{"formula": "Cd1 Cs1 F4 K1", "sg": "I4mm, tetragonal", "xc": "ML-DFT (r2SCAN)", "static permittivity": 9.2}
{"formula": "LaGaO₃(010) (orthorhombic perovskite structure) covered by Re(0001)", "xc": "ML-r2SCAN+rVV10 with HSE06 band edges", "electron barrier [eV]": 2.51}
{"formula": "amorphous Co71B15Fe14", "xc": "ML-DFT (r2SCAN)", "remark": "a learned potential made the glass; the modulus is about 15% above a fully relaxed glass's", "Young's modulus [GPa]": 169}
{"formula": "SrZr₀.₇₅Sn₀.₂₅O₃/Ba₀.₅Pb₀.₅TiO₃ grown on LaAl₀.₂₅Sc₀.₇₅O₃(001)", "xc": "an ML model of a dielectric-dependent hybrid with spin–orbit coupling", "remark": "this method failed a lab check", "hole barrier from the first layer into the second [eV]": -1.47}
{"formula": "In0.4375Al0.25Ga0.3125P/InAs0.5625P0.4375 on InP(110)", "xc": "ML-HSE06 with spin–orbit coupling", "remark": "this method failed a lab check", "hole barrier from the first layer into the second [eV]": -0.33}
{"formula": "Ga1 Ni2 Zr1", "sg": "Fm-3m, cubic", "case": "neutral missing nickel atom (VNi), Ni-rich chemical potentials", "xc": "ML-DFT (r2SCAN)", "defect formation energy [eV]": 0.39}
{"formula": "YInSn5O11", "sg": "Pnma", "xc": "ML-r2SCAN+rVV10, without spin-orbit coupling, over all directions", "mean electron mass [electron masses]": 0.68}
{"formula": "two-layer LaSiI slab", "xc": "ML-r2SCAN+rVV10", "remark": "this method failed a lab check", "work of separation [J/m²]": 0.230}